Surrogate-model predictions

Compound  Theory  Remark  Interfacial work of separation [J/m2]
ZnF2 (110) with a LaRh (010) overlayer  surrogate r2SCAN+rVV10  this method failed a lab check: work of separation  1.43
BaS (100) with a Cu2MgSiS4 (010) overlayer  surrogate r2SCAN+rVV10  -  0.49
Pm-3m NbO(100) on Cmcm ZrSi(010)  surrogate r2SCAN+rVV10  -  3.6
Pm-3m PrCd(111) on P21/m Pt6Si5(001)  surrogate r2SCAN+rVV10  -  3.13
P4/nmm Ta2Se(001) on P4/nmm CaHBr(001)  surrogate r2SCAN+rVV10  this method failed a lab check: work of separation  0.25
Im-3m Cs(110) on P63/mcm Nb5N6(10-10)  surrogate r2SCAN+rVV10  -  0.95
KCl (100) with a FeNi (101) overlayer  surrogate r2SCAN+rVV10  this method failed a lab check: work of separation  0.47
Se (10-10) with a Fe3Al2Si4 (001) overlayer  surrogate r2SCAN+rVV10  this method failed a lab check: work of separation  2.68
W2C (101) with an YSi (010) overlayer  surrogate r2SCAN+rVV10  -  2.65
P6/mmm TaB2(10-11) on C2/m Ga2O3(100)  surrogate r2SCAN+rVV10  this method failed a lab check: work of separation  0.82
CsGeI3 (11-20) with an orthorhombic SrZrO3 (001) overlayer  surrogate r2SCAN+rVV10  -  0.95
Zn2V2O7 (021) with an AuZn (110) overlayer  surrogate r2SCAN+rVV10  this method failed a lab check: work of separation  0.97